Predictions of a model fitted to DFT for materials that may not exist (not simulated directly).

We ran ML-r2SCAN+rVV10 on the interface between TiN (001) and ruthenium diboride-type OsB₂ (210) (remark: this method failed a lab check) and found that its work of separation is 2.11 J/m².
When Li(110) on Ti-ended Ti2SC(0001) (211 MAX structure) is calculated with ML-r2SCAN+rVV10 (remark: this method failed a lab check), the work of separation is 2.17 J/m².